Estimated by a model fitted to DFT

Q: What does surrogate r2SCAN+rVV10 give for orthorhombic zirconium monosilicide (001)/chalcopyrite-type CuPN2 (110) (remark: this method failed a lab check: work of separation)?
A: The ideal work of separation is 2.47 J/m².

Task: estimate the surrogate r2SCAN+rVV10 result for fcc platinum (100)/hexagonal titanium (0001).
Answer: ideal work of separation 6.73 J/m²

Q: What does surrogate r2SCAN+rVV10 give for the lithium (110)–quartz-structured germanium dioxide (0001) interface (remark: this method failed a lab check: a work of adhesion's change between two substrates)?
A: The ideal work of separation is 2.35 J/m².

Task: estimate the surrogate r2SCAN+rVV10 result for Pnma PbBr2(100) on Fm-3m LaP(100).
Answer: ideal work of separation 0.8 J/m²

Task: estimate the surrogate r2SCAN+rVV10 result for Y(0001) on B-ended TaB2(0001) (aluminium diboride structure) (remark: this method has passed no lab check, and failed one on pairs that react).
Answer: ideal work of separation 4.33 J/m²

Task: estimate the surrogate r2SCAN+rVV10 result for cubic sodium chloride (100)/cubic iron disulfide (100).
Answer: ideal work of separation 0.5 J/m²

Q: What does surrogate r2SCAN+rVV10 give for hexagonal Nb5N6 (0001)/orthorhombic ditungsten carbide (010)?
A: The ideal work of separation is 2.74 J/m².

Task: estimate the surrogate r2SCAN+rVV10 result for Pm-3n W(100) on Pm-3n Nb3Pt(110).
Answer: ideal work of separation 5.41 J/m²